Compound  Space group  Functional  Remark  Estimated band gap [eV]
Ca2NiO4  Pbam  ML-r2SCAN  -  0.55
PtAu₆Zn  Cmcm  ML-r2SCAN  -  0.00
Sr₃Sc₆Os₂Rh₄  P3m1  ML-r2SCAN  -  0.00
C₁₂H₃₀N₂₄Sm₂  P-1  ML-r2SCAN+rVV10  4f levels left out  4.22
TiCuGa  P-6m2  ML-r2SCAN  -  0.00
Ru2TiGa  P4/mmm  ML-r2SCAN  -  0.00
Ni₂₆Pt₅AuSnGe₃₀B  Pm  ML-r2SCAN  -  0.00
Au₄Pt₅  I4/mmm  ML-r2SCAN  -  0.00